Machine-learning estimates, not calculations

surrogate HSE06 predicts that Hf substituting Ge and migrating via a Ge vacancy, q = -1 in germanium has a migration barrier of 1.76 eV.

ML-r2SCAN predicts that the -1 state of As interstitial in GeO2 (rutile) has a hopping barrier for long-range diffusion of 0.98 eV.

ML-HSE06 gives a single Li interstitial next to Te on the O sublattice in litharge-type SnO a binding energy (positive if they attract) (Fermi level at the conduction band's bottom) of 0.25 eV.

ML-estimated HSE06 predicts that Ga occupying one Al site directly beside Ba on the Al sublattice in wurtzite AlN (remark: shallow levels aren't counted) has a +2/+1 level, VBM-referenced of 0.2 eV.

ML-predicted HSE06 predicts that a chlorine interstitial beside a silver atom occupying a zinc site in wurtzite ZnO (P63mc) (remark: shallow levels aren't counted) has a ε(+1/0) above the valence band maximum of 0.71 eV.

ML-HSE06 predicts that the 1NN complex of Si on the O sublattice with substitutional Mg on the Hf site in monoclinic HfO2 has a fixed-charge binding energy (q = -2) of 0.81 eV.

ML-predicted HSE06 predicts that Te on the N site next to Te on the N site in orthorhombic Si2N2O has a charge-neutral pair binding energy of 1.91 eV.

surrogate HSE06 gives S on O's site next to Ti on Zr's site in HfZrO4 (Pc) (an ordered alloy) a Fermi-level-dependent binding energy at the conduction band's bottom of 0.54 eV.

ML-estimated HSE06 gives tin substituting for tungsten beside arsenic on the tungsten site in bulk 2H-WS2 a E_B (neutral) of 0.03 eV.

ML-estimated HSE06 gives the K_i-K_i pair in alpha-quartz SiO2 (P3221) a binding energy (positive if they attract) (K_i(-1) + K_i(+1) → K_i–K_i(0)) of 2.11 eV.

estimated HSE06 predicts that In migration by the interstitial mechanism in SiC (F-43m) (3C, charge +3) has a migration barrier of 3.34 eV.

ML-estimated HSE06 gives calcium at a zirconium site next to yttrium in place of one zirconium atom in zircon, ZrSiO4 a fixed-charge binding energy for Ca_Zr(0) + Y_Zr(-1) → Ca_Zr–Y_Zr(-1) of 0.17 eV.